Estimates for ideal, clean interfaces

ML-estimated r2SCAN+rVV10 gives a film of Mg(0001) [P63/mmc] on ScSb(100) [Fm-3m] a work of separation (WoS) of 1 J/m². ML-estimated r2SCAN+rVV10 gives a film of CoAl(110) [Pm-3m] on Ho(0001) [P63/mmc] a work of separation (WoS) of 3.4 J/m². ML-estimated r2SCAN+rVV10 predicts that Fm-3m Pb(110) on P63/mmc CaIn2P2(0001) (remark: this method failed a lab check: work of separation) has a work of separation (WoS) of 1.3 J/m². ML-estimated r2SCAN+rVV10 predicts that a film of Ac(111) [Fm-3m] on BaTiO3(100) [P4mm] (remark: this method failed a lab check: work of separation) has a work of separation (WoS) of 2.3 J/m². ML-estimated r2SCAN+rVV10 predicts that Ce(111) on LaGaO3(010) (orthorhombic perovskite structure) (remark: this method failed a lab check: a work of adhesion's change between two substrates) has an interfacial cleavage energy of 3.9 J/m². ML-estimated r2SCAN+rVV10 gives a film of Sn(100) [I41/amd] on CaBr2(010) [Pnnm] (remark: this method failed a lab check: work of separation) a work of separation (WoS) of 0.2 J/m². ML-estimated r2SCAN+rVV10 predicts that a film of LiPb(11-20) [R-3m] on NbO(100) [Pm-3m] has a work of separation (WoS) of 2 J/m². ML-estimated r2SCAN+rVV10 predicts that R-3m Ti5Al2C3(0001) on Fd-3m SrPd2(110) has a work of separation (WoS) of 3.4 J/m². ML-estimated r2SCAN+rVV10 gives a film of LaOS(201) [Cmce] on SrBiO3(10-1) [P21/c] a work of separation (WoS) of 1.1 J/m². ML-estimated r2SCAN+rVV10 gives Pm-3m PaIr3(110) on Pm-3m CoGa(110) a work of separation (WoS) of 4.7 J/m². ML-estimated r2SCAN+rVV10 predicts that a film of Nb3Sn(111) [Pm-3n] on BaF2(111) [Fm-3m] (remark: this method failed a lab check: work of separation) has a work of separation (WoS) of 1.3 J/m². ML-estimated r2SCAN+rVV10 gives a film of LaRh2(111) [Fd-3m] on NaCl(100) [Fm-3m] (remark: this method failed a lab check: work of separation) a work of separation (WoS) of 0.5 J/m².